# Properties predicted by machine learning (not simulated directly)

Calculations on YCrF6 (R-3) with ML-r²SCAN yield an estimated Eg of 3.6 eV.
With ML-r²SCAN, we obtain for SrGa2As2O7 (Pnma) a shear modulus of elasticity of 24 GPa.
With ML-r2SCAN+U, we obtain for CaTi4Zn2AsO9 (C2) a hole effective mass of 5 m0.
With ML-r²SCAN, we obtain for 3C-SiC (001) covered by CoSi2 an energy per unit interface area of 2.0 J m⁻².